Neural-network predictions for materials that may not exist (not simulated directly)

Calculations on Sr3SbN (Cmcm) with ML-r²SCAN yield a rigidity modulus of 26 GPa.
With ML-r²SCAN, we obtain for SrHo2GaCoPt14 (C2/m) a rigidity modulus of 66 GPa.
With ML-r²SCAN, we obtain for NdTi6SbPd3Rh6 (Pm) a rigidity modulus of 49 GPa.
Calculations on Te2Pd5Ge3 (P4mm) with ML-r²SCAN yield a rigidity modulus of 25 GPa.